Predictions of a model fitted to DFT (not first-principles results)

[ML-r2SCAN] Rh₄Pt₃ (I4/mmm, No. 139): elastic modulus c66 = 99 GPa
[ML-r2SCAN and r2SCAN+rVV10] TlIn₅S₈ (Fdd2, No. 43): below-gap reflectance = 0.17
[ML-r2SCAN] Zr₅ZnAs₃ (Pmm2, No. 25): absorption cross section per unit volume of a small sphere in water from 400 to 700 nm = 16 μm²/μm³
[ML-r2SCAN] ZrNiAs (P-6m2): hyperbolic bandwidth = 0.00 eV
[ML-r2SCAN+rVV10 and r2SCAN] C₂₄H₂₀BNa (I-42m, No. 121): abs(d_h) = 0.0 pC/N
[ML-r2SCAN] CaAg₃ (Pmmn, No. 59): E_form (SOC) = -0.2 eV per atom
[ML-r2SCAN+rVV10] CaPt(CO)₄ (I4/m, No. 87): predicted min. direct gap = 2.5 eV
[ML-r2SCAN] Zr₄Sc₈Co₆Cu₃Ge₃ (Pbam, No. 55): ρλ along the worst axis = 70 ×10⁻¹⁶ Ω m²
[ML-r2SCAN] Gd₆CrC₁₂ (R-3, No. 148): largest atomic magnetic moment = 7 Bohr magnetons
[ML-r2SCAN] Hf₂MoBN₂ (Cmcm, No. 63): crystal binding energy relative to isolated atoms = 7.1 eV per atom
[ML-r2SCAN] SrGaF5 (C2/c), at 300 K: phonon frequency below which 90% of the heat is carried = 258 cm^-1
[ML-r2SCAN] KZrTi4NbSi10As2 (Pmm2): crystal binding energy relative to isolated atoms = 5.0 eV per atom
[ML-r2SCAN+rVV10] SnSb₁₁ (P3m1, No. 156): E_form (SOC) = 0.0 eV per atom
[ML-r2SCAN shifted to the HSE06 gap + SOC] Fr₄K₃BiAs₂ (P-42₁c, No. 114): birefringence value (Δn) at λ = 589 nm = 0.23
[ML-r2SCAN shifted to the HSE06 gap] RbSr(AlH4)3 (Ccce): reciprocal dispersive power = 31
[ML-r2SCAN] La₂Mg₄Al₃Ge (P-4m2, No. 115): imaginary part of the dielectric constant at a wavelength of 633 nm = 24